Properties predicted by machine learning for known or invented materials (not calculations):

With ML-r²SCAN, we obtain for MgRh2S3 (No. 71) an interband ε2 (3 eV) of 9.1.
Calculations on CaZn2Cu3Pd12Pt4 (P-3m1) with ML-r²SCAN yield an interband ε2 (3 eV) of 11.1.
Calculations on Na4SbTe2S (No. 10) with ML-r2SCAN+rVV10 yield an interband ε2 (3 eV) of 5.02.
Calculations on La4Au3Zn (No. 99) with ML-r²SCAN yield an interband ε2 (3 eV) of 5.73.
Calculations on AlV8Cr2Mo3Au (No. 123) with ML-r²SCAN yield an interband ε2 (3 eV) of 24.0.
With ML-r²SCAN, we obtain for Ca2Si2Pd3 (No. 12) an interband ε2 (3 eV) of 8.9.
Calculations on La2Pt4Al3Ge (No. 115) with ML-r²SCAN yield an interband ε2 (3 eV) of 7.69.
Calculations on Zr2In5 (No. 127) with ML-r²SCAN yield an interband ε2 (3 eV) of 17.7.
Calculations on CaYRh2 (Fm-3m) with ML-r²SCAN yield an interband ε2 (3 eV) of 7.70.
With ML-r²SCAN, we obtain for Sc2Si2Ga (No. 65) an interband ε2 (3 eV) of 16.6.
With ML-r²SCAN, we obtain for Y2PtAgZn (No. 11) an interband ε2 (3 eV) of 8.6.
With ML-r²SCAN, we obtain for NdCu4Al8 (I4/mmm) an interband ε2 (3 eV) of 21.1.